Properties predicted by machine learning for possibly hypothetical materials (not calculations)

ML-r2SCAN gives Na₃Pr₂HfV₂Si₂S₁₃ (space group P2₁/c, monoclinic) (temp. 300 K) a kL (no isotope scattering) of 0.91 W/m-K.
ML-r2SCAN predicts that CaGa₂Ge₂ (space group P3̄m1, trigonal) has a predicted E_gap of 0.00 eV.
ML-HSE06 predicts that a N-site vacancy (V_N) in Ga₃LaN₄ (space group Cm, monoclinic) (remark: further charges may be stable) has a donor level (+/0) above Ev of 2.18 eV.
ML-r2SCAN+rVV10 gives AgMg(110) on CdF2(110) (fluorite structure) (remark: this method failed a lab check) a W_sep of 1.65 J m-2.
ML-r2SCAN with HSE06's shift gives amorphous yttrium zinc oxide (Y0.73Zn0.27O1.365) (remark: a learned potential made the glass; this method failed a lab check) a predicted E_Tauc of 4.37 eV.
ML-r2SCAN+U gives Ca₂Mn₂O₇ (space group P1̄, triclinic) a bulk elastic modulus of 80 GPa.
ML-r2SCAN predicts that the largely disordered AlSi–a-SiO₂ interface (remark: a learned potential made the glass) has a W_sep (unrelaxed) of 1.30 J m-2.
ML-HSE06 with spin–orbit coupling predicts that the GaSb₀.₇₅As₀.₂₅–Ga₀.₆₈₇₅In₀.₃₁₂₅As heterointerface on GaAs(001) (remark: this method failed a lab check) has a conduction-band edge of In₀.₃₁₂₅Ga₀.₆₈₇₅As above that of GaAs₀.₂₅Sb₀.₇₅ of -0.48 eV.
ML-r2SCAN+rVV10 gives P63/mmc PtSn(10-11) on P-4m2 AlInP2(100) [zincblende (110)] (remark: this method failed a lab check) a W_sep of 1.82 J m-2.
ML-r2SCAN predicts that W at infinite dilution in Ni (space group Fm3̄m, cubic) has an impurity solution energy relative to its pure element of -0.06 eV.
ML-HSE06 predicts that Mg₃O₂Br₂ (space group Pnma, orthorhombic) has a predicted E_gap of 5.17 eV.
ML-HSE06 predicts that As₂TeSe₂ (space group Pnma, orthorhombic) has a predicted E_gap of 0.69 eV.